Surrogate-model predictions

MnAlB3O7 (P1) by ML-r²SCAN+U -> vibrational free energy (1000 K) -69 meV/atom
Ca4Al7NiPt20 (P4/mmm, no. 123) by ML-r2SCAN -> Debye temperature of the mean phonon frequency 305 K